# Output of a DFT surrogate for real and hypothetical materials (not first-principles results)

1. Mn₅Ti₄Zr [P4/mmm, #123]: ML-DFT (r2SCAN) lowest plasma frequency 2.8 eV
2. AuRu₂Zr₂ [Cmcm, #63]: ML-DFT (r2SCAN) lowest plasma frequency 2.8 eV
3. SnGaAg₂S₄ [I4̄, #82]: ML-r2SCAN+rVV10 lowest plasma frequency 0.8 eV
4. La₃GeN [P4/mbm, #127]: ML-r2SCAN+rVV10 lowest plasma frequency 3.0 eV
5. Pd₂RhY₅ [Pbam, #55]: ML-DFT (r2SCAN) lowest plasma frequency 2.0 eV
6. Ga₃V₃Zr₂ [Amm2, #38]: ML-DFT (r2SCAN) lowest plasma frequency 1.3 eV
7. AuPd₅Sn₆Ca₄ [C2/m, #12]: ML-DFT (r2SCAN) lowest plasma frequency 3.4 eV
8. Sc9Sn3Cu2 [P-3m1]: ML-DFT (r2SCAN) lowest plasma frequency 1.8 eV
9. Ni₁₈H₁₂CuTe₁₂ [P1̄, #2]: ML-r2SCAN+rVV10 lowest plasma frequency 1.6 eV
10. Au₄RuY₅ [P4/mmm, #123]: ML-DFT (r2SCAN) lowest plasma frequency 4.3 eV
11. Pd₆Fe₃W [P2₁/m, #11]: ML-DFT (r2SCAN) lowest plasma frequency 2.1 eV
12. Hf12Al3Zn3CrP4 [P-62m]: ML-DFT (r2SCAN) lowest plasma frequency 1.3 eV
13. Zn₃Ir₂Hf [P6/mmm, #191]: ML-DFT (r2SCAN) lowest plasma frequency 3.8 eV
14. MoMn₂Sr₃O₉ [P3̄m1, #164]: ML-r2SCAN+U lowest plasma frequency 0.5 eV
15. AlPt₂Mg₃Y₃ [P6̄2m, #189]: ML-DFT (r2SCAN) lowest plasma frequency 2.7 eV
16. Ni₆RuCr₅ [Immm, #71]: ML-DFT (r2SCAN) lowest plasma frequency 2.4 eV